Crystal & Symmetry & System & Method & Remark & Result \\
\hline
interface of PbSn$_{0.5}$Ti$_{0.5}$O$_{3}$ with BaHf$_{0.75}$Sn$_{0.25}$O$_{3}$, pseudomorphic on YAl$_{0.5}$Lu$_{0.5}$O$_{3}$(001) & - & - & an ML model of a dielectric-dependent hybrid with spin–orbit coupling & this method failed a lab check & barrier height for electrons going from PbSn$_{0.5}$Ti$_{0.5}$O$_{3}$ to BaHf$_{0.75}$Sn$_{0.25}$O$_{3}$ 2.04 eV \\
VMgAlGe & F-43m & - & ML-r²SCAN, quasi-harmonic to first order & - & average linear CTE at room temperature (r2SCAN) 16.7 ppm/K \\
amorphous B42Si35Y23 oxide & - & - & ML-r²SCAN with HSE06's shift & a learned potential made the glass; this method failed a lab check & predicted optical band gap (Tauc) 6.73 eV \\
B6SbP5 & C222 & (110) surface & ML-r²SCAN & - & ionization potential 5.35 eV \\
amorphous Sn73Ge22In5 oxide & - & - & ML-r²SCAN+rVV10 & a learned potential made the glass & mass density 6.12 g/cc \\
Sr3MgO4 & Cmmm & Cl on O's site & ML-HSE & further charges may be stable & (+/0) donor level above the valence band 4.76 eV \\
TiMgSi$_{3}$O$_{9}$ & No. 148 & - & ML-r²SCAN & - & ΔH$_{f}$ -3.06 eV/atom \\
amorphous Ge$_{0.27}$Si$_{0.14}$As$_{0.2}$Se$_{0.08}$S$_{0.31}$ & - & - & an ML model of a learned potential & - & mass density 3.39 g/cc \\
interface of Hg$_{0.625}$Cd$_{0.375}$Te with InSb, pseudomorphic on InSb(110) & - & - & ML-HSE06 with spin–orbit coupling & this method failed a lab check & barrier height for holes going from Hg$_{0.625}$Cd$_{0.375}$Te to InSb -0.30 eV \\
amorphous nitrogen-hydrogen (87 at.% N and 13 at.% H, 2.197 g/cc) & - & - & ML-r²SCAN+rVV10 & a learned potential made the glass & Young's modulus (Y) 113 GPa \\
NiZn$_{14}$V$_{7}$La$_{2}$O$_{25}$ & No. 15 & - & ML-HSE & - & ΔH$_{f}$ -1.98 eV/atom \\
Ru(0001) on SrSn(010) & - & - & ML-r²SCAN+rVV10 & this method failed a lab check & interface separation energy 1.92 J m⁻² \\
Zr$_{5}$LuY$_{2}$La$_{3}$S$_{14}$ & No. 160 & - & ML-r²SCAN & - & Drude plasma frequency 1.81 eV \\
C$_{10}$H$_{16}$N$_{10}$OS$_{2}$ & No. 2 & - & ML-r²SCAN & - & static dielectric constant ε$_{0}$ 4.45 \\
largely disordered SrTa deposited on a-ZrO$_{2}$ & - & - & ML-r²SCAN & a learned potential made the glass; this method failed a lab check & effective work function (EWF) 3.48 eV \\
Ni$_{6}$Fe$_{12}$Ta$_{2}$HfGe$_{12}$ & No. 164 & - & ML-r²SCAN+rVV10 & - & predicted VBM–CBM gap 0.00 eV \\